Estimates for ideal, clean interfaces

ML-predicted r2SCAN+rVV10 gives a PtSn₂ (110) (Fm3̄m)/Cu₂CdSnTe₄ (001) (I4̄2m) stack (remark: this method failed a lab check: work of separation) a work of separation of 0.73 J/m².